Crystal, Method, Remark, Ec − EF at the interface [eV]
single-layer SnSe contacted by Pb (100), ML-r2SCAN+rVV10 with HSE06 band edges, this method failed a lab check, 0.65
single-layer MoSe2 contacted by VTe2, ML-r2SCAN+rVV10 with HSE06 band edges, this method failed a lab check, 1.03
single-layer Bi2Te3 contacted by HfSiS, ML-r2SCAN+rVV10 with HSE06 band edges, this method failed a lab check, -0.31
single-layer GeSe contacted by Ti (10-11), ML-r2SCAN+rVV10 with HSE06 band edges, this method failed a lab check, 0.98
monolayer GaS on ZrN(100), ML-r2SCAN+rVV10 with HSE06 band edges, this method failed a lab check, 0.43
single-layer α-In2Se3 (octahedral In down) contacted by WSi2 (110), ML-r2SCAN+rVV10 with HSE06 band edges, this method failed a lab check, -0.48
monolayer PtTe2 on Mg(10-10), ML-r2SCAN+rVV10 with HSE06 band edges, this method failed a lab check, 0.81
monolayer GaS on Zn(10-10), ML-r2SCAN+rVV10 with HSE06 band edges, this method failed a lab check, 0.74
single-layer PbI2 contacted by Ta2Se, ML-r2SCAN+rVV10 with HSE06 band edges, this method failed a lab check, -0.31
single-layer arsenene contacted by W (110), ML-r2SCAN+rVV10 with HSE06 band edges, this method failed a lab check, 0.88
single-layer SnSe contacted by Sb (01-12), ML-r2SCAN+rVV10 with HSE06 band edges, this method failed a lab check, 0.85
single-layer WS2 contacted by HfN (100), ML-r2SCAN+rVV10 with HSE06 band edges, this method failed a lab check, 0.29
single-layer ZrS2 contacted by Ta2Se, ML-r2SCAN+rVV10 with HSE06 band edges, this method failed a lab check, 0.26
single-layer SnSe2 contacted by Ta (111), ML-r2SCAN+rVV10 with HSE06 band edges, this method failed a lab check, 0.37
single-layer α-In2Se3 (tetrahedral In down) contacted by Al (100), ML-r2SCAN+rVV10 with HSE06 band edges, this method failed a lab check, 0.33
single-layer α-In2Se3 (octahedral In down) contacted by Td-MoTe2, ML-r2SCAN+rVV10 with HSE06 band edges, this method failed a lab check, -0.18